Surrogate-model predictions:

| Compound | Symmetry | System | Functional | Remark | Result |
|---|---|---|---|---|---|
| Na3La3GeBr16 | C2/m | - | ML-r²SCAN+rVV10 | - | valence-band hole effective mass 3.8 m₀ |
| Sb2Bi2Zn7 | C2/m | neutral Zn vacancy, Zn-rich | ML-DFT-r2SCAN | - | energy of formation 0.03 eV |
| Ca2SbH | R-3m | - | ML-r²SCAN+rVV10 | - | CBM effective mass 0.56 m₀ |
| single-layer SnS2 supported on Co(0001) | - | - | ML-r²SCAN+rVV10 with HSE06 band edges | this method failed a lab check | electron barrier height 0.40 eV |
| CaNdRh3 | Cmc2_1 | - | ML-DFT-r2SCAN | - | formation energy per atom -0.55 eV per atom |
| CaCuPd11 | C2/m | - | ML-DFT-r2SCAN | - | predicted bandgap 0.00 eV |
| MgTi48Al9Cr3Ga3 | P-6m2 | - | ML-r²SCAN, quasi-harmonic to first order | - | r2SCAN-calculated average linear thermal expansivity at T = 300 K 9.1 ×10⁻⁶ K⁻¹ |
| cubic ScNiBi(110) on a tetragonal BaO2(110) substrate, fit 2 | - | - | ML-r²SCAN+rVV10 with HSE06 band edges | - | valence band offset of the film with respect to the substrate 3.33 eV |
| amorphous Zn63Ti26Ga11 oxide | - | - | ML-r²SCAN+rVV10 | a learned potential made the glass | Young modulus 98 GPa |
| Ca4GeTe5 | R-3m | interstitial Te diffusion, path: the easiest | ML-r²SCAN+rVV10 on a learned potential's paths | - | E_mig 0.33 eV |
| CdSnO3 | Pnma | - | ML-r²SCANh | - | electronic contribution to the dielectric constant 4.38 |
| C7H11Cl3O | P-1 | - | ML-DFT-HSE06 | - | static k value 3.62 |
| RaHf(AsO4)2 | P2_12_12_1 | - | ML-evGW0 | - | predicted bandgap 7.52 eV |
| ordered Mg0.75Cd0.25Se | P-4m2 | Cd(Se) | ML-DD-RSH-CAM | further charges may be stable | (+/0) defect level above the top of the valence band 2.66 eV |
| ZrFe2GaC | Cmcm | - | ML-DFT-r2SCAN | - | plasma frequency 2.43 eV |
| LiNbO3 | R3c | - | ML-DFT-r2SCAN | - | predicted bandgap 4.00 eV |
| amorphous Ti51Mg44Te5 oxide | - | - | ML-r²SCAN+rVV10 | a learned potential made the glass | Young modulus 119 GPa |
| BaAlGa3 | I4mm | - | ML-DFT-r2SCAN | - | incompressibility 54 GPa |
| LiMgFe4P3 | Cmce | - | ML-DFT-PBEsol | - | formation energy per atom -0.59 eV per atom |
| Na(110) on SrHfO3(001) (orthorhombic perovskite structure) | - | - | ML-r²SCAN+rVV10 | this method failed a lab check | work of separation 0.68 J/m² |
| BaAu2Zn3 | C2/m | - | ML-DFT-r2SCAN | - | plasma frequency 4.05 eV |
| K2CuMgCl5 | Cmc2_1 | - | ML-r²SCAN+rVV10 | - | CBM effective mass 0.46 m₀ |
| InGaI3 | P21/c | (102) surface | ML-r²SCAN+rVV10 | - | surface energy per unit area 0.17 J/m² |
| ordered Mg0.5Zn0.5Se0.5S0.5 | R3m | N(S) | ML-r²SCAN with HSE06 band edges | further charges may be stable | (0/-) defect level above the top of the valence band 0.37 eV |
| 2L-GaSiS3 | - | - | ML-r²SCAN+rVV10 | this method failed a lab check | work of separation 0.248 J/m² |
| amorphous Hf-Zr-Al-O (cation ratio Hf:Zr:Al = 65:20:15) | - | - | ML-r²SCAN+rVV10 | a learned potential made the glass | density ρ 7.97 g/cm^3 |
| film of cubic TiW(100) [bcc (100)] on orthorhombic Ba2ZnBi2(010) | - | - | ML-r²SCAN+rVV10 with HSE06 band edges | this method failed a lab check | electron barrier height 0.09 eV |
| Hf2Ni2AlBi | I-42d | - | ML-r²SCAN+rVV10 | - | predicted bandgap 0.56 eV |
| CaFe2O4-type SrSm2O4 | - | (001) facet | an ML model of the study of adsorption in HSE06+D4 (starting from r²SCAN's structures) | - | HSE06-D4 adsorption energy of H2O -0.92 eV |
| Ir(001) on top of TeO2(101) (paratellurite structure) | - | - | ML-r²SCAN+rVV10 with HSE06 band edges | - | electron barrier height 2.12 eV |
| GaAs/Al0.5Ga0.5As0.5625Sb0.4375 heterojunction, (001) orientation, at the in-plane lattice constant of In0.9375Ga0.0625P | - | - | ML-HSE06 + spin-orbit coupling | this method failed a lab check | valence band offset of the first layer with respect to the second layer 0.01 eV |
| Ti3VCo4Si4 | C2/m | - | ML-DFT-r2SCAN | - | shear modulus 112 GPa |